Machine-learning estimates, not calculations

With estimated r2SCAN meta-GGA, we obtain for C migration by the vacancy mechanism in CdTe (space group F-43m) (zinc-blende, on Cd's site, paired with a vacancy of Cd, charge 0) a migration barrier of 2.18 eV.